# Output of a DFT surrogate for real and hypothetical materials (not first-principles results)

With ML-r2SCAN, we obtain for monoclinic LuScO2Te (space group C2) a conduction-band Fröhlich electron–phonon coupling constant of 2.4.
Calculations on Ba2VN3 (space group C2/c) with ML-r2SCAN yield a conduction-band Fröhlich electron–phonon coupling constant of 1.9.
Calculations on tetragonal MgTiNi2Sb2 (space group I-42d) with ML-r2SCAN yield a conduction-band Fröhlich electron–phonon coupling constant of 0.27.
With ML-r2SCAN, we obtain for BaTiPoO5 (space group P-1) a conduction-band Fröhlich electron–phonon coupling constant of 4.